Machine-learning estimates, not calculations

orthorhombic hafnium oxide (HfO2) (Pca2_1), (In_{Hf} + N_{O}) complex
functional: surrogate HSE
remark: shallow levels aren't counted
(+4/+3) CTL above the VBM: 1.22 eV